compound & space group & system & method & remark & result \\
\hline
amorphous W$_{65}$Zr$_{11}$Y$_{11}$Si$_{13}$ & - & - & ML-DFT (r2SCAN) & a learned potential made the glass; the modulus is about 15% above a fully relaxed glass's & Young's modulus E 152 GPa \\
U12N13 & C2/m & (101) surface & an ML model of the study of adsorption in HSE06+D4 (starting from r2SCAN's structures) & - & adsorption energy ΔE_F calculated with HSE06+D4 -2.46 eV \\
In$_{x}$Ga$_{1-x}$As (x = 0.5)/In$_{x}$Ga$_{1-x}$As (x = 0.4375) heterojunction (substrate: AlAs(001)) & - & - & ML-HSE06 + SOC & this method failed a lab check & conduction band offset of In$_{0.4375}$Ga$_{0.5625}$As with respect to In$_{0.5}$Ga$_{0.5}$As 0.01 eV \\
PbHfO$_{3}$/SrZr$_{x}$Hf$_{1-x}$O$_{3}$ (x = 0.5) heterojunction (substrate: NdScO$_{3}$(001)) & - & - & an ML model of a dielectric-dependent hybrid + SOC & this method failed a lab check & conduction band offset of SrZr$_{0.5}$Hf$_{0.5}$O$_{3}$ with respect to PbHfO$_{3}$ 1.48 eV \\
Al2Si3Ge3Pd8 & C222 & - & ML-DFT (r2SCAN) & - & modulus of rigidity (G) 50 GPa \\
MgRu2Zn & Pmm2 & - & ML-DFT (r2SCAN) & - & E$_{form}$ -0.02 eV per atom \\
SnPbS$_{3}$ & P2$_{1}$/c & vacant S site, growth conditions most conducive to defect formation & ML-r2SCAN+rVV10 with HSE06 band edges & further charges may be stable & ΔH$_{f}$ (E$_{F}$ = E$_{VBM}$ + E$_{g}$/2) 0.63 eV \\
Mg$_{0.8}$Sc$_{0.2}$O$_{0.94}$N$_{0.1}$/monolayer MoS$_{2}$ interface & - & - & ML-r2SCAN with hybrid band edges & a learned potential made the glass; this method failed a lab check & ΔE$_{c}$ (Mg$_{0.8}$Sc$_{0.2}$O$_{0.94}$N$_{0.1}$ minus MoS$_{2}$) 2.81 eV \\
RaRe$_{2}$O$_{8}$ & P$\bar{3}$m1 & - & ML-hybrid DFT (HSE06) & - & estimated band gap 5.68 eV \\
CuRhO$_{2}$(10$\bar{1}$4) grown on KAs(001) & - & - & ML-r2SCAN+rVV10 with HSE06 band edges & - & valence band offset of CuRhO$_{2}$ with respect to KAs -0.80 eV \\
In$_{0.25}$Ga$_{0.75}$As$_{0.5}$P$_{0.5}$/Al$_{0.875}$Ga$_{0.125}$As$_{0.625}$Sb$_{0.375}$ heterojunction (substrate: ZnTe(001)) & - & - & ML-HSE06 + SOC & this method failed a lab check & valence band offset of In$_{0.25}$Ga$_{0.75}$As$_{0.5}$P$_{0.5}$ with respect to Al$_{0.875}$Ga$_{0.125}$As$_{0.625}$Sb$_{0.375}$ 0.08 eV \\
Cu$_{2}$ZnGeSe$_{2}$S$_{2}$ & Pmn2$_{1}$ & Mg-for-Cu substitution & ML-hybrid DFT (HSE06) & further charges may be stable & (+1/0) thermodynamic transition level above the valence band edge 1.43 eV \\
LiSn$_{2}$O$_{3}$(OH)$_{3}$ & Pmn2$_{1}$ & - & ML-DFT (r2SCAN) & - & electronic part of the relative permittivity at the r²SCAN level 3.29 \\
amorphous SiO2/HfO2 with an oxide layer of 75% Yb and 25% Tm & - & - & ML-DFT (r2SCAN) & a learned potential made the glass; this method failed a lab check; the HfO2 is largely crystalline & V$_{t}$ shift -0.264 V \\
PbZrO3/LaAl0.5Y0.5O3 on YAl0.25Lu0.75O3(001) & - & - & an ML model of a dielectric-dependent hybrid + SOC & this method failed a lab check & conduction band offset of LaAl$_{0.5}$Y$_{0.5}$O$_{3}$ with respect to PbZrO$_{3}$ 2.70 eV \\
Sb$_{2}$Te(0001)/YF$_{3}$(010) contact & - & - & ML-r2SCAN+rVV10 with HSE06 band edges & this method failed a lab check & electron Schottky barrier 3.83 eV \\
CsK$_{3}$Cd$_{2}$Sb$_{2}$H$_{2}$S$_{8}$ & P$\bar{3}$1c & O-for-H substitution & an ML model of the study of a defect (r2SCAN, against HSE06's band edges) & further charges may be stable & defect formation energy for a midgap Fermi level, minimized over the allowed atomic chemical potentials 1.30 eV \\
Sc$_{2}$Te$_{2}$S & Immm & - & ML-hybrid DFT (HSE06) & - & electronic contribution to the dielectric constant 9.7 \\
Pt$_{3}$Sn(111)/monolayer ZrS$_{3}$ contact & - & - & ML-r2SCAN+rVV10 with HSE06 band edges & this method failed a lab check & electron Schottky barrier 0.22 eV \\
Sc$_{5}$Si$_{3}$/AlSb(001) Schottky junction & - & - & ML-DFT (r2SCAN) & - & interface energy per unit area 0.33 J m-2 \\
MgCdHg$_{2}$TeS$_{3}$ & Cmm2 & - & ML-DFT (r2SCAN) & - & effective mass (holes) 0.72 m0 \\
SrTiN$_{2}$(001) grown on Mg$_{3}$P$_{2}$O$_{8}$(011) & - & - & ML-r2SCAN+rVV10 with HSE06 band edges & - & valence band offset of SrTiN$_{2}$ with respect to Mg$_{3}$P$_{2}$O$_{8}$ 4.82 eV \\
DyCrMoO$_{6}$ & P$\bar{3}$1c & (10$\bar{1}$0) surface & ML-r2SCAN+U & - & surface energy γ 1.29 J m-2 \\
La2YScSe6 & P21/c & - & ML-r2SCAN+rVV10 & - & modulus of rigidity (G) 29.0 GPa \\